Machine-learning estimates, not calculations

Within ML-estimated HSE06, an Al atom occupying a Mo site next to substitutional Cl on the S sublattice in bulk 2H-MoS2 (remark: shallow levels aren't counted) is found to have a 0/-1 charge-state transition energy above the VBM of 0.03 eV. Within estimated HSE06, a complex of substitutional Ta on the C sublattice and an extra, interstitial K atom in 4H-SiC (remark: shallow levels aren't counted) is found to have a transition level above valence band (+1/0) of 2.48 eV. A complex of La in place of one Sn atom and Zr on the Sn site in rutile SnO2 was studied in ML-predicted HSE06 (remark: shallow levels aren't counted), where its E(+1/0) − E_VBM equals 0.43 eV. The nearest-neighbour configuration of a single Sn atom replacing Hf and substitutional Sr on the Hf site in hafnon (HfSiO4) was studied in ML-HSE06 (remark: shallow levels aren't counted), where its thermodynamic -2/-4 level above the valence band equals 5.86 eV. Within ML-estimated HSE06, the V_N-O_i complex in β-Si3N4 (remark: shallow levels aren't counted) is found to have a (+2/+1) level measured from the valence band maximum of 0.18 eV. The 1NN complex of substitutional Fe on the Ge site with substitutional S on the O site in alpha-quartz GeO2 [P3121] was studied in ML-predicted HSE06 (remark: shallow levels aren't counted), where its +3/+2 thermodynamic level (from VBM) equals 0.5 eV. Within surrogate HSE06, Be on Hf's site next to a vacancy of O in monoclinic HfO2 [P21/c] (remark: shallow levels aren't counted) is found to have a position of the +2/0 level above the VBM of 1.09 eV. Within estimated HSE06, a Si_Al substitution beside substitutional Si on the Al sublattice in α-Al2O3 [R-3c] (remark: shallow levels aren't counted) is found to have a thermodynamic +2/0 level above the valence band of 6.29 eV. Within ML-predicted HSE06, one In atom in place of a host Zr atom and Ti on the Zr sublattice on neighbouring sites in monoclinic ZrO2 [P21/c] (remark: shallow levels aren't counted) is found to have a ε(-1/-2) referenced to the valence band edge of 3.98 eV. Within ML-estimated HSE06, the Cr_i-Ga_i complex in β-Ga2O3 (remark: shallow levels aren't counted) is found to have a thermodynamic charge transition level (+3/+1) from the valence band of 3.46 eV. Within surrogate HSE06, one Se atom in place of a host O atom paired with one Cr atom in an interstitial position at nearest-neighbour distance in α-quartz SiO2 (remark: shallow levels aren't counted) is found to have a ε(0/-1) − E_V of 7.02 eV. Li on Al's site next to Si on Al's site in zinc-blende AlAs [F-43m] was studied in surrogate HSE06 (remark: shallow levels aren't counted), where its ε(+1/0) − E_V equals 0.06 eV.